ML-r2SCAN+rVV10 predicts that Na3SrPrSiTe6 in Pnma has a bulk modulus K of 26.1 GPa.
ML-r2SCAN predicts that CoAu4 in P1 has a bulk modulus K of 147 GPa.
ML-r2SCAN gives CoSe5 in P2/m a bulk modulus K of 41.6 GPa.
ML-r2SCAN gives Ca₃Mg₂In₄Si₄As₂ in R3m, No. 160 a bulk modulus K of 56 GPa.
ML-r2SCAN+rVV10 predicts that C₅H₉NOS in P2₁/c, No. 14 has a bulk modulus K of 11.9 GPa.
ML-r2SCAN+rVV10 predicts that Sr₆ZnHg₂S₉ in I4/mmm, No. 139 has a bulk modulus K of 55 GPa.
ML-r2SCAN predicts that Be₂AgF₆ in Cmce, No. 64 has a bulk modulus K of 40.2 GPa.
ML-r2SCAN gives Ho₁₀Cr₆Ag₂₀Mo₉ in Pnma, No. 62 a bulk modulus K of 102 GPa.